Estimated by a model fitted to DFT

A silver–aluminum defect pair (Ag_{C}–Al_{Si}) in 4H-SiC (space group No. 186) was studied in estimated HSE06, where its E_bind for (Ag_{C}-Al_{Si})^• formed from Ag_{C}^•• + Al_{Si}′ (positive = bound) equals 1.62 eV.